lanthanum iron oxide (LaFe₄O₁₂) displays an ML-estimated Debye temperature θ_D of 655 K. Chapter 3 focuses on Hg5I2Br3, with an ML-estimated band gap of 1.29 electronvolts.